Q: What does ML-r2SCAN meta-GGA give for a single Er ↔ Co site swap in hexagonal CoErGe in P$\bar{6}$2m (charge: 0)?
A: The energy to exchange two nearby atoms is 2.82 eV.

Q: What does ML-r2SCAN meta-GGA give for a single In ↔ Ba site swap in rhombohedral SnInRhBa in R3m (charge: 0)?
A: The energy to exchange two nearby atoms is 1.88 eV.

Task: estimate the ML-r2SCAN meta-GGA result for a single La ↔ Mg site swap in rhombohedral BiMg$_{16}$La$_2$ in R3m (charge: 0).
Answer: energy to exchange two nearby atoms 1.27 eV

Task: estimate the ML-r²SCAN+U result for a single Fe ↔ Ag site swap in tetragonal FeAgO$_2$ in P4$_1$2$_1$2 (charge: 0).
Answer: energy to exchange two nearby atoms 2.11 eV